{"formula": "Ir(111) on ZnAl2O4(001) (spinel structure)", "xc": "ML-r²SCAN+rVV10 with HSE06 band edges", "n-type barrier height [eV]": 3.15}
{"formula": "ordered AlSe2.5S0.5", "sg": "P-1, #2", "xc": "ML-r2SCAN", "remark": "without LO-TO splitting", "highest phonon wavenumber at q = 0 (without LO–TO splitting) [1/cm]": 455}
{"formula": "In0.75Al0.25P/In0.4375Al0.125Ga0.4375As0.75Sb0.25 heterojunction, (001) orientation, at the in-plane lattice constant of GaSb", "xc": "ML-HSE06 + SOC", "remark": "this method failed a lab check", "conduction band step from the first layer to the second layer [eV]": -0.41}
{"formula": "HgSbTe3", "sg": "P212121, #19", "xc": "ML-r²SCAN+rVV10", "ΔHf [eV per atom]": -0.10}
{"formula": "ZnCuAgGeS4", "sg": "P-1, #2", "xc": "ML-r²SCANh", "ΔHf [eV per atom]": -0.54}
{"formula": "AgGaTe2(110) [I-42d]/Cu3TaSe4(110) [P-43m]", "xc": "ML-r²SCAN+rVV10", "remark": "this method failed a lab check", "interface separation energy [J/m²]": 0.56}
{"formula": "a-HfSiO4 covered by Sn3Ta", "xc": "ML-r2SCAN", "remark": "a learned potential made the glass; this method failed a lab check", "Φm,eff [eV]": 4.51}
{"formula": "Sr2GaAlSe5", "sg": "Cmc21, #36", "case": "antimony incorporated on the strontium sublattice (Sb_Sr)", "xc": "ML-r²SCAN+rVV10 with HSE06 band edges", "remark": "further charges may be stable", "(+/0) thermodynamic transition level above the valence band edge [eV]": 1.69}
{"formula": "KNbO3/CaZr0.5Sn0.5O3 heterojunction, (001) orientation, at the in-plane lattice constant of YScO3", "xc": "an ML model of a dielectric-dependent hybrid + SOC", "remark": "this method failed a lab check", "conduction band step from the first layer to the second layer [eV]": 3.20}
{"formula": "amorphous Ge47Si13Te40", "xc": "ML-r²SCAN+rVV10", "remark": "a learned potential made the glass", "mass density (ρ) [g/cm3]": 5.08}
{"formula": "Ca4SnAs4(011) surface", "sg": "P212121, #19", "case": "from the bulk band edges", "xc": "ML-r2SCAN", "valence band maximum below the vacuum level [eV]": 3.55}
{"formula": "Cs3LaCl6", "sg": "C2/m", "xc": "ML-r2SCAN", "electronic contribution to the dielectric constant from r2SCAN": 2.48}